Approximate values from a learned model for possibly hypothetical materials (not first-principles results)

Q: What does ML-r²SCAN give for Bi6 O25 P6 (P-3m1)?
A: The ion-clamped dielectric constant (r²SCAN) is 4.13.

Task: estimate the ML-r²SCAN result for Ba3(AsSe4)(AsO4) (P-1).
Answer: ion-clamped dielectric constant (r²SCAN) 4.59

Q: What does ML-HSE give for F4 Li2 Zn1 (Fd-3m)?
A: The electronic dielectric constant is 2.05.

Task: estimate the ML-r²SCAN result for Ba4 O13 Sc6 (Iba2).
Answer: ion-clamped dielectric constant (r²SCAN) 4.19

Task: estimate the ML-HSE result for Ba2 Ga1 N1 O2 (C2/c).
Answer: electronic dielectric constant 4.36

Q: What does ML-r²SCAN give for Mg3AlPSe3 (Pmc21)?
A: The ion-clamped dielectric constant (r²SCAN) is 4.82.

Q: What does ML-r²SCAN give for Al1 Cr1 S3 (Pnma)?
A: The ion-clamped dielectric constant (r²SCAN) is 5.98.

Q: What does ML-HSE give for Mg1 Mn5 Se6 (C2/m)?
A: The electronic dielectric constant is 7.74.

Q: What does ML-r2SCANh give for K2CoSnTeMgP2 (Cc)?
A: The electronic dielectric constant is 7.49.

Q: What does ML-r2SCANh give for Be1 Hg1 S2 (Pna2_1)?
A: The electronic dielectric constant is 6.16.

Q: What does ML-HSE give for Be1 S1 Se1 Zn1 (R3m)?
A: The electronic dielectric constant is 5.45.

Q: What does ML-HSE give for ZnHPO4·H2O (P-1)?
A: The electronic dielectric constant is 2.50.